Surrogate-model predictions

At the ML-estimated r2SCAN+rVV10 level, P21/c Co2Al9(001) on P63/mmc La(0001) shows an ideal work of separation of 2.54 J m⁻².
At the ML-estimated r2SCAN+rVV10 level, Pm-3m PrMg(100) on Fm-3m Pt(111) shows an ideal work of separation of 4.42 J m⁻².